# A fitted model's guesses for materials that may not exist (not simulated directly)

Calculations on Mg3Sn2C2 [P-31m] with ML-HSE06 hybrid DFT yield a predicted band gap of 0.00 eV. With ML-HSE06 hybrid DFT, we obtain for ZrHfSr2S6 [P2_1/c] a predicted band gap of 2.22 eV. With ML-HSE06 hybrid DFT, we obtain for CrSrSeO6 [C2] a predicted band gap of 2.84 eV. With ML-HSE06 hybrid DFT, we obtain for Sr10O26P6 [P-3] a predicted band gap of 4.67 eV. With ML-HSE06 hybrid DFT, we obtain for Cr4NaSiS8 [F-43m] a predicted band gap of 0.08 eV. Calculations on BiRaO2I [I4_1/amd] with ML-HSE06+D3 yield a predicted band gap of 3.39 eV. With ML-HSE06 hybrid DFT, we obtain for Na3LaCe2Te6 [C2/m] a predicted band gap of 2.57 eV. With ML-HSE06 hybrid DFT, we obtain for Sn4SbP3Se16 [Pc] a predicted band gap of 0.96 eV.